Predictions of a model fitted to DFT for known or invented materials

Calculations on Sr₃LaAl₂In₆ intermetallic (P6₃mc, hexagonal) with ML-r2SCAN yield an imaginary dielectric function ε2 (interband only) at 0.75 eV of 45.8. Calculations on RbHfReN₄ (rubidium hafnium rhenium nitride) (C2/c, monoclinic) with ML-r²SCAN + spin-orbit coupling yield a r2SCAN band gap with spin-orbit coupling of 2.06 eV.